Surrogate-model predictions

Q: What does surrogate r2SCAN+rVV10 give for Ba$_{2}$ZnAs$_{2}$ (010) covered by rhombohedral MoS$_{2}$ (0001)?
A: The W$_{sep}$ is 0.52 J/m2.

Task: estimate the surrogate r2SCAN+rVV10 result for LaB$_{6}$ (111) covered by MoP (10$\bar{1}$1).
Answer: W$_{sep}$ 2.2 J/m2

Task: estimate the surrogate r2SCAN+rVV10 result for Ti (0001) in contact with antifluorite-structured Li$_{2}$O (111) (remark: this method failed a lab check: a work of adhesion's change between two substrates).
Answer: W$_{sep}$ 1.07 J/m2

Task: estimate the surrogate r2SCAN+rVV10 result for TaNi$_{3}$ (001) covered by Ti (0001).
Answer: W$_{sep}$ 5.23 J/m2